## amorphous Ti₀.₆Ba₀.₄O₁.₆/gallium nitride interface
ML-r2SCAN with hybrid band edges results
remark: a learned potential made the glass; this method failed a lab check
conduction band offset Ec(Ti₀.₆Ba₀.₄O₁.₆) − Ec(GaN): 1.62 eV

## ordered Mg₀.₅Zn₀.₅Se in I4̄2d, tetragonal, Al substitutional on Zn (Al_Zn), in the growth that favours it most
ML-r2SCAN+rVV10 with HSE06 band edges results
remark: further charges may be stable
ΔHf (EF = E_VBM + Eg/2): -0.39 eV

## film of cubic gallium antimonide (110) on tetragonal AlInP₂ (001) [zincblende (100)]
ML-r2SCAN+rVV10 results
remark: this method failed a lab check
work of interfacial separation: 0.73 J/m2

## amorphous SiO₂/HfO₂ with a mixed-oxide dipole layer (50% Ge, 50% Ce, 10.9×10¹⁴ cations/cm²)
ML-r2SCAN meta-GGA results
remark: a learned potential made the glass; this method failed a lab check; the HfO2 is largely crystalline
change in threshold voltage: -0.404 V

## NaLiNpS₃ in P2₁/m, monoclinic, (101) slab
ML-r2SCAN meta-GGA results
energy of fluorine adsorption with the regularized-restored SCAN (r²SCAN) functional: -0.54 eV

## WOS in P3̄m1, trigonal
ML-HSE06 hybrid DFT results
estimated energy gap: 1.70 eV

## CaNiCo₂O₆ in Cm, monoclinic
ML-r2SCAN meta-GGA results
shear modulus μ: 63 GPa

## BaZn₃ in P6₃/mmc, hexagonal, (101̄0) slab
ML-r2SCAN meta-GGA results
surface energy γ: 0.58 J/m2